Wherever a method is named below, the value is a machine-learned estimate of what it would give, not a calculation or measurement. Some random noise has been added.

For a system consisting of a single Fe interstitial in the first coordination shell of Cd on the Ge sublattice in SiGe, ordered as zinc blende (the real alloy is random), the ML-predicted HSE06 neutral-state binding energy is 1.59 eV.
Density functional theory with ML-predicted r2SCAN puts the interface segregation energy for the HfC (rock salt)/Ge(111) heterointerface hosting Bi on the Ge sublattice (remark: an idealized interface) at -1.9 eV.
In the ML-predicted HSE06 description of H at a site normally held by N immediately neighbouring W occupying one B site in cubic BN, the association energy (energy released on pairing, with all species neutral) is about 2.6 eV.
As for substitutional Al on the Si site where Rh meets Si(111) (remark: an idealized interface), the segregation energy per atom (most stable interface position minus a position inside the semiconductor) with ML-predicted r2SCAN comes out at -1.7 eV.
Note that the ML-predicted r2SCAN+rVV10 relaxed work of separation (impurity left on the energetically preferred surface) for the Pt(111)/corundum-type Al2O3(0001) interface after the addition of a sheet density of 1.3e15 Cl atoms per cm² (remark: this method failed a lab check: a work of adhesion's change between two substrates) is about 0.9 J/m².
The predicted neutral-state binding energy for Br substituting for Ge adjacent to one C atom in an interstitial position in Ge (Fd-3m), using ML-predicted HSE06, is 1.6 eV.
The table lists the ML-predicted r2SCAN segregation energy (best interface site versus semiconductor bulk, negative values favour pile-up) for the Te-on-Si substitution at the ScIr (relaxed from COD 1537629)/Si(111) interface (remark: an idealized interface) as about -2.4 eV.
Note on the Cr interstitial next to a single Pd interstitial in β-Ga2O3: binding energy (cost of moving the two defects far apart, all species neutral) with ML-predicted HSE06 is 1.2 eV.
The complex binding energy (sum of the two neutral formation energies minus that of the neutral pair) obtained with ML-predicted HSE06 for a single Al interstitial in the first coordination shell of a single H interstitial in θ-Al2O3 is 2.1 eV.
At the ML-predicted r2SCAN+rVV10 level, the relaxed work of adhesion for an overlayer of Nb(110) on LaOCl(001) (matlockite structure) with 2/3 ML of N at the buried interface (remark: this method failed a lab check: a work of adhesion's change between two substrates) is 0.56 J/m².
For the first-neighbour pair formed by the As_N substitutional defect and the Ti_i defect in BN (P63/mmc), the ML-predicted HSE06 neutral-state binding energy is 0.8 eV.
The table lists the ML-predicted r2SCAN interfacial segregation energy (energy at the preferred interface site, taking the semiconductor interior as zero) for an extra N atom between lattice sites where amorphous Si0.6Ca0.4O1.16N0.29 meets SiGe(001) (remark: an idealized interface; a learned potential made the glass) as -0.3 eV.
If ML-predicted HSE06 is used for β-Ga2O3 with the Ni_i defect sitting right next to Ge occupying one Ga site, the resulting pair dissociation energy (energy needed to split the neutral pair into isolated neutral defects) is 0.4 eV.
Next is interstitial Cl where CaBi2 (relaxed from COD 7226121) meets Si(001) (remark: an idealized interface), where ML-predicted r2SCAN puts the interface segregation energy (lowest-energy interface site minus semiconductor bulk site) at about -5.3 eV.
Density functional theory with ML-predicted HSE06 puts the binding energy for a single Zn atom replacing Ge adjacent to substitutional Cd in Ge (Fd-3m) (remark: all defects neutral) at about 0.95 eV.
For the Pd(111)/HfO2(210) (polar orthorhombic hafnia structure) interface after the addition of 10.5 atoms/nm² of B (remark: not checked against measurements), ML-predicted r2SCAN gives the relaxed work of separation (cost per unit area of detaching the film, with the impurity on the more favourable face) as 1.4 J/m2.
The ML-predicted HSE06 neutral binding energy (referenced to the two isolated neutral defects, positive if pairing is favoured) for Cu at an interstitial site adjacent to the Si-on-Ge substitution in Ge is 0.0 eV.
